Values estimated by a neural network for real and hypothetical materials

We ran ML-r2SCAN on SrCoN2 in Amm2 and found that its phonon-limited resistivity at 300 K is 93 μΩ cm.
When Zr2Mn2C3 in C2/m, #12 is calculated with ML-r2SCAN, the phonon-limited resistivity at 300 K is 53 μΩ cm.
We ran ML-r2SCAN on Ti3Pt2Ge4 in C2/m, #12 and found that its phonon-limited resistivity at 300 K is 98 μΩ cm.
When DyTc2 in P63/mmc is calculated with ML-r2SCAN, the phonon-limited resistivity at 300 K is 71 μΩ cm.
When Sc5In4Se in I4/mmm, #139 is calculated with ML-r2SCAN, the phonon-limited resistivity at 300 K is 48 μΩ cm.
When ScNbGe in Pnma is calculated with ML-PBEsol, the phonon-limited resistivity at 300 K is 66 μΩ cm.
When BaPdHg in P-62m, #189 is calculated with ML-PBEsol, the phonon-limited resistivity at 300 K is 43.5 μΩ cm.
We ran ML-r2SCAN on YbSn in P4/mmm, #123 and found that its phonon-limited resistivity at 300 K is 15.3 μΩ cm.